| Formula | Space group | Functional | ħω_p [eV] |
|---|---|---|---|
| AlBa₂La₃ | R3̄m, No. 166 | ML-DFT-r2SCAN | 2.37 |
| Ca₂Ga₃ | Immm, No. 71 | ML-DFT-r2SCAN | 4.01 |
| AcNb₂Sn₄Zn₄ | Immm, No. 71 | ML-DFT-r2SCAN | 2.63 |
| CoFe₃Pd₁₂ | P4/mmm, No. 123 | ML-DFT-r2SCAN | 5.33 |
| Ba₄Cu₃Ru₃Sc₄Si₂ | Pmm2, No. 25 | ML-DFT-r2SCAN | 2.29 |
| Al₅Cu₂La | Immm, No. 71 | ML-DFT-r2SCAN | 4.60 |
| IrLaRh₂Ru | I4̄m2, No. 119 | ML-DFT-r2SCAN | 4.06 |
| Mg₂ScSe₆Zr | Fm3̄m, No. 225 | ML-r2SCAN+rVV10 | 2.33 |